Machine-learning estimates, not calculations

Cmce Ga (100)/P$\bar{3}$1m Ta$_{2}$N (0001) junction / ML-predicted r2SCAN+rVV10 / interfacial work of separation: 3.73 J m⁻²
R-3m Ba2NF(0001) on R-3m RbHoO2(10-14) / ML-predicted r2SCAN+rVV10 / interfacial work of separation: 0.6 J m⁻²
P4$_{2}$/mnm RuO$_{2}$ (110)/R$\bar{3}$m TlSbTe$_{2}$ (11$\bar{2}$0) junction / ML-predicted r2SCAN+rVV10 (remark: this method failed a lab check: work of separation) / interfacial work of separation: 0.88 J m⁻²
Im$\bar{3}$m Nb (110)/P6/mmm AlB$_{2}$ (10$\bar{1}$1) junction / ML-predicted r2SCAN+rVV10 / interfacial work of separation: 4.76 J m⁻²